Surrogate-model predictions

- C-type Y2O3, Co interstitial next to Si substituting for Y: ML-HSE06 pair binding energy at total charge +4 0.52 eV
- α-Al2O3 [R-3c], Ga substituting for Al next to La on the Al site: surrogate HSE06 binding energy with the Fermi level at mid-gap 0.1 eV
- monoclinic ZrO2 [P21/c], N on O's site next to W on Zr's site: surrogate HSE06 defect-pair binding energy for N_O(-1) + W_Zr(+1) → N_O–W_Zr(0) 0.75 eV
- bixbyite In2O3 [Ia-3], F on O's site next to interstitial Na: estimated HSE06 neutral complex dissociation energy -0.33 eV
- wurtzite ZnO, nearest-neighbor pair of a V_O vacancy and La on the Zn site: estimated HSE06 pair binding energy at total charge +1 0.29 eV
- zinc-blende SiGe [F-43m], one Na atom in an interstitial position with Pt on the Si sublattice as its nearest neighbour, an ordered alloy: estimated HSE06 binding energy (positive if they attract) (Pt_Si(-1) + Na_i(+1) → Pt_Si–Na_i(0)) 0.52 eV
- wurtzite AlN, first-neighbour pair formed by Mn at a site normally held by Al and one Na atom in an interstitial position: ML-estimated HSE06 binding energy of the complex formed via Mn_Al(-1) + Na_i(+1) → Mn_Al–Na_i(0) 0.87 eV
- HfO2 [Pca21], nearest-neighbor pair of scandium at a hafnium site and boron replacing a hafnium atom: surrogate HSE06 binding energy of the complex formed via B_Hf(+1) + Sc_Hf(0) → B_Hf–Sc_Hf(+1) 1.11 eV
- InGaZnO4 [P2/m], La on the Zn sublattice paired with the Nb_Zn substitutional defect at nearest-neighbour distance, an ordered alloy: ML-estimated HSE06 stabilization energy of the pair in La_Zn(+1) + Nb_Zn(+2) → La_Zn–Nb_Zn(+3) -0.44 eV
- silicon, N_i interstitial beside a V_Si vacancy: ML-estimated HSE06 binding energy (positive if they attract) (between neutral defects) 2.83 eV
- cubic GaP, complex of N on the P site and Sn substituting for Ga: ML-HSE06 binding energy when E_F lies at the valence band's top 0.04 eV
- Si2N2O [Cmc21], nearest-neighbour pair of F occupying one N site and a single Ga atom replacing Si: surrogate HSE06 binding energy (positive if they attract) (F_N(0) + Ga_Si(-1) → F_N–Ga_Si(-1)) 0.75 eV
- tungstenite (WS2) [P63/mmc], O at a site normally held by S with a single Mn interstitial as its nearest neighbour: estimated HSE06 fixed-charge binding energy for O_S(0) + Mn_i(+2) → O_S–Mn_i(+2) 0.03 eV
- hexagonal La2O3 [P-3m1], F occupying one O site as a nearest neighbour of interstitial Cu: ML-HSE06 pair binding energy (F_O(+1) + Cu_i(-1) → F_O–Cu_i(0)) 0.43 eV
- β-Ga2O3, Sn-on-Ga substitution with the C_Ga substitutional defect as its nearest neighbour: ML-estimated HSE06 binding energy (Fermi level at mid-gap) -0.12 eV
- HfZrO4 [Pc], nearest-neighbor pair of C replacing an O atom and Ag substituting for Zr, an ordered alloy: ML-estimated HSE06 defect-pair binding energy for Ag_Zr(-3) + C_O(+4) → Ag_Zr–C_O(+1) 3.71 eV